ScF5 in No. 62 | ML-r²SCAN+U+rVV10 | CBM effective mass 2.37 m0
amorphous Si57B22Ca21 oxide | ML-r²SCAN+rVV10 (remark: a learned potential made the glass) | Young's modulus E 58 GPa
Zr-terminated orthorhombic perovskite-type CaZrO3(010) with a Pd(001) overlayer | ML-r²SCAN+rVV10 with HSE06 band edges | n-type SBH 2.92 eV
valentinite-type Sb2O3(100) with a Cu(111) overlayer | ML-r²SCAN+rVV10 with HSE06 band edges | n-type SBH 1.13 eV